Crystal	Space group	Method	Result
hexagonal ErHOSe	P6₃mc	ML-r2SCAN+rVV10	ΔE_f -2.24 eV per atom
triclinic ordered Sm₃Al₀.₇₅In₀.₂₅CoS₇	P1̄	ML-DFT-r2SCAN	electronic part of the relative permittivity at the r²SCAN level 7.32